Machine-learning estimates, not calculations

orthorhombic CuSe$_2$(010) on cuprite Cu$_2$O(110) by estimated r2SCAN+rVV10 (remark: this method failed a lab check: work of separation) -> ideal work of separation 1.2 J m⁻²
Fm-3m Ca(100) on Cmcm VB(001) by estimated r2SCAN+rVV10 -> ideal work of separation 2.3 J m⁻²